Machine-learning estimates, not calculations

Task: estimate the estimated DFT (r2SCAN) result for As hopping between interstitial positions in rhombohedral YOF in R-3m, No. 166 (rhombohedral, 1+ charge state).
Answer: migration barrier 1.45 eV

Task: estimate the estimated hybrid DFT (HSE06) result for As incorporated on the Zr sublattice next to Ta incorporated on the Hf sublattice (As_Zr–Ta_Hf) in monoclinic ordered Hf0.5Zr0.5O2 in Pc, No. 7 (compositionally ordered alloy).
Answer: binding energy (positive if they attract) (between neutral defects) 1.9 eV

Task: estimate the ML-estimated hybrid DFT (HSE06) result for C incorporated on the Al sublattice next to Co in an interstitial position (C_Al–Co_i) in sapphire (Al2O3).
Answer: binding energy (positive if they attract) (C_Al(-3) + Co_i(+1) → C_Al–Co_i(-2)) 4.14 eV

Q: What does ML-estimated hybrid DFT (HSE06) give for Au incorporated on the Si sublattice next to the C self-interstitial (Au_Si–C_i) in 4H-SiC?
A: The binding energy (positive if they attract) (between neutral defects) is 3.58 eV.

Task: estimate the ML-estimated hybrid DFT (HSE06) result for In incorporated on the Zr sublattice next to P incorporated on the O sublattice (In_Zr–P_O) in monoclinic ZrO2.
Answer: binding energy (positive if they attract) (In_Zr(-1) + P_O(-1) → In_Zr–P_O(-2)) 0.22 eV

Task: estimate the ML-predicted DFT (r2SCAN) result for W hopping between interstitial positions in AlAs (3+ charge state).
Answer: migration barrier 1.73 eV

Q: What does ML-predicted hybrid DFT (HSE06) give for Al incorporated on the Hf sublattice next to the O self-interstitial (Al_Hf–O_i) in orthorhombic HfO2 in Pca21, No. 29?
A: The binding energy (positive if they attract) (Al_Hf(0) + O_i(+2) → Al_Hf–O_i(+2)) is 1.23 eV.

Task: estimate the ML-predicted hybrid DFT (HSE06) result for Te incorporated on the O sublattice next to H in an interstitial position (Te_O–H_i) in tetragonal ZrSiO4 in I41/amd, No. 141.
Answer: binding energy (positive if they attract) (Te_O(0) + H_i(-1) → Te_O–H_i(-1)) 0.55 eV

Task: estimate the surrogate hybrid DFT (HSE06) result for C on N's site next to Lu on Al's site in wurtzite AlN in P63mc (remark: shallow levels aren't counted).
Answer: transition level above valence band (0/-1) 2.3 eV

Task: estimate the ML-estimated hybrid DFT (HSE06) result for Lu incorporated on the W sublattice next to Na incorporated on the W sublattice (Lu_W–Na_W) in 2H-WSe2 (remark: shallow levels aren't counted).
Answer: transition level above valence band (-2/-3) 1.2 eV

Task: estimate the estimated hybrid DFT (HSE06) result for Cu incorporated on the Ga sublattice next to C in an interstitial position (Cu_Ga–C_i) in beta-Ga2O3 in C2/m, No. 12 (remark: shallow levels aren't counted).
Answer: transition level above valence band (0/-1) 3.48 eV

Task: estimate the ML-hybrid DFT (HSE06) result for Fe in an interstitial position next to H in an interstitial position (Fe_i–H_i) in Si.
Answer: binding energy (positive if they attract) (between neutral defects) 1.61 eV

Q: What does ML-hybrid DFT (HSE06) give for F on S's site next to interstitial N in 2H-MoS2 in P63/mmc?
A: The binding energy (positive if they attract) (F_S(0) + N_i(0) → F_S–N_i(0)) is 1.32 eV.

Task: estimate the ML-estimated hybrid DFT (HSE06) result for Br incorporated on the Te sublattice next to Cu in an interstitial position (Br_Te–Cu_i) in CdTe (remark: shallow levels aren't counted).
Answer: transition level above valence band (+2/0) 1.4 eV

Q: What does ML-estimated DFT (r2SCAN) give for Fe hopping between interstitial positions in ZnO (3+ charge state)?
A: The migration barrier is 0.86 eV.

Task: estimate the ML-hybrid DFT (HSE06) result for Sc incorporated on the Mg sublattice next to Li in an interstitial position (Sc_Mg–Li_i) in MgO.
Answer: binding energy (positive if they attract) (Sc_Mg(+1) + Li_i(+1) → Sc_Mg–Li_i(+2)) -0.49 eV

Q: What does surrogate hybrid DFT (HSE06) give for Fe on Si's site next to interstitial H in β-Si3N4 in P63/m (remark: shallow levels aren't counted)?
A: The transition level above valence band (-1/-3) is 4.65 eV.

Task: estimate the estimated hybrid DFT (HSE06) result for Cr in an interstitial position next to Cr in an interstitial position (Cr_i–Cr_i) in GaAs (remark: shallow levels aren't counted).
Answer: transition level above valence band (+1/0) 0.91 eV

Q: What does surrogate hybrid DFT (HSE06) give for Ga incorporated on the Ge sublattice next to Li incorporated on the Ge sublattice (Ga_Ge–Li_Ge) in rutile GeO2 in P42/mnm, No. 136 (remark: shallow levels aren't counted)?
A: The transition level above valence band (-2/-3) is 1.84 eV.

Q: What does estimated DFT (r2SCAN) give for N migration by the vacancy mechanism in Ti in P63/mmc (hcp, on Ti's site, paired with a vacancy of Ti)?
A: The migration barrier is 1.51 eV.

Task: estimate the ML-DFT (r2SCAN) result for Sn hopping between interstitial positions in rhombohedral LiTaO3 in R3c, No. 161 (rhombohedral, neutral charge state).
Answer: migration barrier 0.92 eV

Task: estimate the estimated hybrid DFT (HSE06) result for Br incorporated on the S sublattice next to F incorporated on the S sublattice (Br_S–F_S) in tungstenite (WS2) in P63/mmc, No. 194 (remark: shallow levels aren't counted).
Answer: transition level above valence band (+2/+1) 0.24 eV

Q: What does surrogate hybrid DFT (HSE06) give for Li incorporated on the Zn sublattice next to the Te vacancy (Li_Zn–V_Te) in ZnTe?
A: The binding energy (positive if they attract) (Li_Zn(-1) + v_Te(+2) → Li_Zn–v_Te(+1)) is 0.89 eV.

Q: What does surrogate DFT (r2SCAN) give for Ge hopping between interstitial positions in tetragonal SrTiO3 in I4/mcm, No. 140 (tetragonal, 2+ charge state)?
A: The migration barrier is 0.95 eV.

Q: What does surrogate hybrid DFT (HSE06) give for Br incorporated on the Sb sublattice next to Br incorporated on the Sb sublattice (Br_Sb–Br_Sb) in GaSb?
A: The binding energy (positive if they attract) (between neutral defects) is 0.52 eV.

Q: What does ML-predicted hybrid DFT (HSE06) give for Li on In's site next to Si on In's site in zinc-blende InP in F-43m (remark: shallow levels aren't counted)?
A: The transition level above valence band (0/-1) is 0.18 eV.

Q: What does ML-predicted hybrid DFT (HSE06) give for Ga incorporated on the Cu sublattice next to F in an interstitial position (Ga_Cu–F_i) in cubic Cu2O in Pn-3m, No. 224 (remark: shallow levels aren't counted)?
A: The transition level above valence band (0/-1) is 1.79 eV.

Q: What does ML-predicted hybrid DFT (HSE06) give for Ga on B's site next to N on B's site in h-BN in P63/mmc?
A: The binding energy (positive if they attract) (Ga_B(0) + N_B(0) → Ga_B–N_B(0)) is 0.55 eV.

Q: What does ML-predicted hybrid DFT (HSE06) give for Mo incorporated on the In sublattice next to Y incorporated on the In sublattice (Mo_In–Y_In) in bixbyite In2O3 (remark: shallow levels aren't counted)?
A: The transition level above valence band (+3/+2) is 1.63 eV.

Task: estimate the surrogate hybrid DFT (HSE06) result for interstitial N next to interstitial Ni in hexagonal La2O3 in P-3m1.
Answer: binding energy (positive if they attract) (N_i(-1) + Ni_i(-1) → N_i–Ni_i(-2)) 0.41 eV

Task: estimate the estimated DFT (r2SCAN) result for Mn hopping between interstitial positions in orthorhombic Si2N2O in Cmc21, No. 36 (orthorhombic, 1+ charge state).
Answer: migration barrier 0.36 eV

Q: What does estimated hybrid DFT (HSE06) give for Br incorporated on the O sublattice next to Si incorporated on the O sublattice (Br_O–Si_O) in rhombohedral LaAlO3 (remark: shallow levels aren't counted)?
A: The transition level above valence band (+5/+3) is 2.24 eV.